Surrogate-model predictions

Calculations on CuPd(110) on a Si-terminated cobalt monosilicide (111) (FeSi type) substrate with surrogate r²SCAN+rVV10 (remark: this method has passed no lab check, and failed one on pairs that react) yield an ideal work of separation of 3.55 J/m^2.